Calculated results with some random noise added

Formula; Space group; System; Method; Transition level for +1/0 relative to the VBM [eV]
wurtzite GaN; P63mc; single In atom replacing Ga with a single As atom replacing N as its nearest neighbour; approximate HSE06; 0.43